Surrogate-model predictions

ML-r²SCAN+rVV10 gives SrS2(112) on AgAlS2(101) a work of separation of 1.08 J/m². ML-r²SCAN+rVV10 predicts that BaAg2(011) on ScNiBi(100) (remark: this method failed a lab check: work of separation) has a work of separation of 1.32 J/m². ML-r²SCAN+rVV10 gives Pb(111) on BaBiO3(010) (remark: this method failed a lab check: work of separation) a work of separation of 1.1 J/m². ML-r²SCAN+rVV10 gives P4/nmm ZrS(001) on P4132 Mo3Al2C(100) a work of separation of 1.68 J/m².